| Crystal | Functional | Remark | Unrelaxed W_ad [J/m^2] |
|---|---|---|---|
| a-SiO2 covered by PtZn | ML-r²SCAN | a learned potential made the glass | 0.39 |
| a-ZrO2 covered by largely disordered Nb3Mg, with 4.5 O/nm² at the interface | ML-r²SCAN | a learned potential made the glass | 3.40 |
| a-HfSiO4 covered by AlSi, with 7 O/nm² at the interface | ML-r²SCAN | a learned potential made the glass | 2.22 |
| a-ZrO2 covered by crystalline HfNbC2 | ML-r²SCAN | a learned potential made the glass | 2.04 |